Estimated by a model fitted to DFT

| crystal | functional | remark | work of separation [J/m²] |
|---|---|---|---|
| Co (100) (Fm-3m) on top of Hf3Si2 (100) (P4/mbm) | surrogate r2SCAN+rVV10 | - | 4.29 |
| C (111) (Fd-3m) on top of KLaTe2 (0001) (R-3m) | surrogate r2SCAN+rVV10 | - | 0.79 |
| Be (0001) (P63/mmc) on top of ZrW2 (100) (Fd-3m) | surrogate r2SCAN+rVV10 | - | 4.13 |
| R-3m KErS2(10-14) on F-43m GaSb(110) | surrogate r2SCAN+rVV10 | - | 0.43 |
| CaPdF6 (11-20) (R-3) on top of BaTi2O5 (001) (C2) | surrogate r2SCAN+rVV10 | - | 0.78 |
| Co (0001) bonded to W-ended W2B (001) | surrogate r2SCAN+rVV10 | this method has passed no lab check, and failed one on pairs that react | 5.61 |
| BaNiF6 (11-20) (R-3m) on top of RuSb2 (010) (Pnnm) | surrogate r2SCAN+rVV10 | - | 1.29 |
| P21/m ZrS3(001) on R-3m Sr2NI(0001) | surrogate r2SCAN+rVV10 | - | 0.15 |
| Ni3S2 (10-11) (R32) on top of BaSrTi2O6 (110) (I4mm) [perovskite (100)] | surrogate r2SCAN+rVV10 | this method failed a lab check: work of separation | 1.19 |
| HfW2 (111) (Fd-3m) on top of TmNiSb (100) (F-43m) | surrogate r2SCAN+rVV10 | this method failed a lab check: work of separation | 3.55 |
| Fm-3m ZrN(100) on P63/mmc Hf(0001) | surrogate r2SCAN+rVV10 | - | 3.04 |
| NbGa3 (112) (I4/mmm) on top of NiSb (10-10) (P63/mmc) | surrogate r2SCAN+rVV10 | - | 1.56 |
| Ti6O (10-10) (P-31c) on top of Ti2AlC (0001) (P63/mmc) | surrogate r2SCAN+rVV10 | - | 3.75 |
| CoPt (001) (P4/mmm) on top of ZnSe (111)A (F-43m) | surrogate r2SCAN+rVV10 | this method failed a lab check: work of separation | 1.95 |
| Hf3Si2 (100) (P4/mbm) on top of V6Si5 (010) (Ibam) | surrogate r2SCAN+rVV10 | - | 4.01 |
| Sr (111) bonded to RhSi (110) | surrogate r2SCAN+rVV10 | this method has passed no lab check, and failed one on pairs that react | 2.22 |